compound & symmetry & functional & remark & top zone-centre optical mode [cm⁻¹] \\
\hline
tin antimonide Sn$_4$Sb$_3$ & R$\bar{3}$m & ML-DFT (r2SCAN) & without LO-TO splitting & 146 \\
ZnIn$_2$Te$_3$S$_{10}$ & Fd$\bar{3}$m & ML-DFT (r2SCAN) & without LO-TO splitting & 344 \\
Mg-Ir compound MgIr & Pmma & ML-DFT (r2SCAN) & without LO-TO splitting & 307 \\
manganese niobium vanadium oxide Mn$_2$Nb$_3$VO$_{12}$ & Pc & ML-r2SCAN+U & without LO-TO splitting & 878 \\
niobium nickel antimonide Nb$_4$Ni$_2$Sb & Fd$\bar{3}$m & ML-DFT (r2SCAN) & without LO-TO splitting & 297 \\
Al6SbSe3 & P3m1 & ML-DFT (r2SCAN) & without LO-TO splitting & 424 \\
Ag$_2$HgGeSeS$_3$ & Cm & ML-DFT (r2SCAN) & without LO-TO splitting & 372 \\
Ca2MgCdCo2F12 & P1 & ML-r2SCAN+U & without LO-TO splitting & 499 \\
BTeF & R3m & ML-r2SCAN+rVV10 & without LO-TO splitting & 1105 \\
AgGe$_2$AsS$_6$ & P4/mbm & ML-r2SCAN+rVV10 & without LO-TO splitting & 444 \\
AlGe$_2$As & Pmn2$_1$ & ML-r2SCAN+rVV10 & without LO-TO splitting & 388 \\
sodium metaniobate & P$\bar{1}$ & ML-DFT (r2SCAN) & without LO-TO splitting & 866 \\